ML-r2SCAN gives MgSc4CrGaOs (R-3m) a predicted band gap Eg of 0.0 eV.